Estimated by a model fitted to DFT

ML-HSE06 gives a complex of Mo replacing a Hf atom and substitutional Sn on the Hf sublattice in polar orthorhombic HfO2 (space group Pca21) an energy released by the reaction Mo_Hf(+2) + Sn_Hf(0) → Mo_Hf–Sn_Hf(+2) of 0.2 eV.

estimated HSE06 predicts that Al on the Si site paired with an Al_Si substitution in 4H-SiC (space group P63mc) has a charge-neutral pair binding energy of 0.23 eV.

ML-predicted HSE06 gives a Si atom occupying an O site paired with a Zn_Al substitution in alpha-Al2O3 (space group R-3c) a pair binding energy for a Fermi level at the valence band's top of 1.96 eV.